Estimates for ideal, clean interfaces

Within ML-predicted r²SCAN+rVV10, a Fm-3m SnTe(100)/I-42m Cu$_2$CdGeTe$_4$(001) junction is found to have a work of separation of 0.53 J m-2.
an I-43m Pd$_{16}$S$_7$(110)/P6$_3$/mcm Ti$_5$Si$_3$(10-10) junction was studied in ML-predicted r²SCAN+rVV10, where its work of separation equals 4.51 J m-2.
a P6$_3$/mmc PdTe(10-10)/P6/mmm LaGa$_2$(10-12) junction was studied in ML-predicted r²SCAN+rVV10, where its work of separation equals 2.12 J m-2.
the Ga(010)/IrO$_2$(100) interface was studied in ML-predicted r²SCAN+rVV10 (remark: this method has passed no lab check, and failed one on pairs that react), where its work of separation equals 3.31 J m-2.
a P-3m1 Ag$_2$BaS$_2$(0001)/I-42d CuGaS$_2$(110) junction was studied in ML-predicted r²SCAN+rVV10, where its work of separation equals 0.65 J m-2.
a Cmcm Al$_2$TiO$_5$(011)/Fd-3m Ge(111) junction was studied in ML-predicted r²SCAN+rVV10, where its work of separation equals 0.48 J m-2.
a Pm-3m ZrRh$_3$(111)/Fdd2 PtF$_4$(010) junction was studied in ML-predicted r²SCAN+rVV10 (remark: this method failed a lab check: work of separation), where its work of separation equals 4.23 J m-2.
a Pmmn Cu$_3$Sn(001)/Pnma BaH$_2$(100) junction was studied in ML-predicted r²SCAN+rVV10 (remark: this method failed a lab check: work of separation), where its work of separation equals 1 J m-2.
Cmcm TlI(010) on I-42d CuGaSe2(101) was studied in ML-predicted r²SCAN+rVV10, where its work of separation equals 0.36 J m-2.
Within ML-predicted r²SCAN+rVV10, P63/mmc Mg(0001) on P-4m2 InGaP2(100) [zincblende (110)] (remark: this method failed a lab check: work of separation) is found to have a work of separation of 1.15 J m-2.
I4/mcm Ir3Si(001) on Cmcm ZrSi2(001) was studied in ML-predicted r²SCAN+rVV10, where its work of separation equals 4.85 J m-2.
Within ML-predicted r²SCAN+rVV10, P6/mmm HfB2(11-20) on Fm-3m SrO(100) (remark: this method failed a lab check: work of separation) is found to have a work of separation of 1.94 J m-2.
Within ML-predicted r²SCAN+rVV10, Pm-3m ScRh3(111) on Im-3m Fe(100) is found to have a work of separation of 4 J m-2.
a P4/mmm TiAl(101)/Pm-3m NdZn(111) junction was studied in ML-predicted r²SCAN+rVV10, where its work of separation equals 2.63 J m-2.
Within ML-predicted r²SCAN+rVV10, a Pm-3m NbO(100)/Fm-3m Pd(100) junction is found to have a work of separation of 4.52 J m-2.
Within ML-predicted r²SCAN+rVV10, P-1 Bi4O7(010) on R-3m MgAl2Se4(0001) is found to have a work of separation of 0.22 J m-2.
Pnma IrSi(101) on Pnma Ni2Ge(100) was studied in ML-predicted r²SCAN+rVV10, where its work of separation equals 2.93 J m-2.
a P6/mmm LaCu$_2$(0001)/Fm-3m PaN(111) junction was studied in ML-predicted r²SCAN+rVV10, where its work of separation equals 3.15 J m-2.
the Na(110)/BaO-terminated BaTiO$_3$(001) interface was studied in ML-predicted r²SCAN+rVV10 (remark: this method failed a lab check: a work of adhesion's change between two substrates), where its work of separation equals 0.35 J m-2.
Within ML-predicted r²SCAN+rVV10, a Fd-3m ScNi$_2$(111)/P3$_1$21 GeO$_2$(10-11) junction (remark: this method failed a lab check: work of separation) is found to have a work of separation of 3.2 J m-2.
Within ML-predicted r²SCAN+rVV10, Re(0001) on ZnO(11−20) (wurtzite structure) (remark: this method failed a lab check: a work of adhesion's change between two substrates) is found to have a work of separation of 2 J m-2.
a Pbcn V$_2$C(110)/I4/m Ti$_5$Te$_4$(100) junction was studied in ML-predicted r²SCAN+rVV10, where its work of separation equals 2.26 J m-2.
Pm-3m YZn(110) on Cmcm FeAl6(111) was studied in ML-predicted r²SCAN+rVV10, where its work of separation equals 2.41 J m-2.
a Pm-3m YZn(111)/R-3m Bi$_2$Te$_3$(0001) junction was studied in ML-predicted r²SCAN+rVV10 (remark: this method failed a lab check: work of separation), where its work of separation equals 2.22 J m-2.